ML-r²SCAN predicts that C6H5LuY6P2 in P2_1/c has a r2SCAN Eg w/o SOC of 0.62 eV. ML-r²SCAN gives K2Rh2PdO6 in C2/m a r2SCAN Eg w/o SOC of 1.16 eV. ML-r²SCAN gives AgF6Li in R-3 a r2SCAN Eg w/o SOC of 1.95 eV. ML-r²SCAN predicts that La3Ge2N3O3 in P21 has a r2SCAN Eg w/o SOC of 1.71 eV. ML-r²SCAN predicts that CaHf2MnSe6 in Cmc2_1 has a r2SCAN Eg w/o SOC of 1.19 eV. ML-r²SCAN predicts that BaCaBiBr in C2 has a r2SCAN Eg w/o SOC of 1.59 eV. ML-r²SCAN gives MgNbO4Rb in Pna2_1 a r2SCAN Eg w/o SOC of 5.14 eV. ML-r²SCAN predicts that In2P6SnSr5 in P31m has a r2SCAN Eg w/o SOC of 0.93 eV. ML-r²SCAN predicts that K2Al2O(PO4)2 in P-1 has a r2SCAN Eg w/o SOC of 5.71 eV. ML-r²SCAN predicts that As5ClSr8 in I-4 has a r2SCAN Eg w/o SOC of 1.68 eV. ML-r²SCAN gives NaLiCeS3 in P21/m a r2SCAN Eg w/o SOC of 1.20 eV. ML-r²SCAN predicts that F6GaNb in P312 has a r2SCAN Eg w/o SOC of 3.52 eV.